Properties predicted by machine learning for known or invented materials (not first-principles results):

ML-DFT (r2SCAN) run on Th5Pd4Cd (Pmmm) finished: modulus of rigidity (G) = 22 GPa